Within ML-r²SCAN, MgPd₆Ba₂As in R3̄m is found to have a lowest Drude plasma frequency of 1.45 eV.